{"compound": "Y2O2ICl", "space_group": "P4mm", "method": "ML-HSE06", "estimated energy band gap [eV]": 4.66}
{"compound": "rhombohedral YAcH6", "space_group": "R-3m", "method": "ML-HSE06", "estimated energy band gap [eV]": 1.36}
{"compound": "hexagonal Ca3Na3Sb2As", "space_group": "P-62m", "method": "ML-HSE06", "estimated energy band gap [eV]": 1.58}
{"compound": "Sc2RuSi2", "space_group": "P4/mbm", "method": "ML-HSE06", "estimated energy band gap [eV]": 0.00}
{"compound": "tetragonal Sc5SiSe4", "space_group": "I4/m", "method": "ML-HSE06", "estimated energy band gap [eV]": 0.00}
{"compound": "Al2Ge3N4", "space_group": "Pca21", "method": "ML-HSE06", "estimated energy band gap [eV]": 1.33}
{"compound": "CH5NTeZn", "space_group": "Pbca", "method": "ML-HSE06", "estimated energy band gap [eV]": 3.78}
{"compound": "cubic La2O3", "space_group": "I-43d", "method": "ML-HSE06", "estimated energy band gap [eV]": 4.84}
{"compound": "trigonal ZnMn2O6", "space_group": "P-31m", "method": "ML-HSE06", "estimated energy band gap [eV]": 0.00}
{"compound": "orthorhombic ErBTe3", "space_group": "Pna21", "method": "ML-HSE06", "remark": "4f levels left out", "estimated energy band gap [eV]": 1.64}
{"compound": "rhombohedral SnIn2SrCl6", "space_group": "R3", "method": "ML-HSE06", "estimated energy band gap [eV]": 3.81}
{"compound": "Cu2CdGe3S8", "space_group": "R-3m", "method": "ML-HSE06", "estimated energy band gap [eV]": 1.10}
{"compound": "CaHf(PO4)2", "space_group": "C2/m", "method": "ML-HSE06", "estimated energy band gap [eV]": 6.34}
{"compound": "orthorhombic C10H12GeO4P", "space_group": "Pba2", "method": "ML-HSE06", "estimated energy band gap [eV]": 4.58}
{"compound": "cubic PdMg2Si", "space_group": "I-43m", "method": "ML-HSE06", "estimated energy band gap [eV]": 0.00}
{"compound": "HoSiO3F", "space_group": "P-62c", "method": "ML-HSE06", "remark": "4f levels left out", "estimated energy band gap [eV]": 7.05}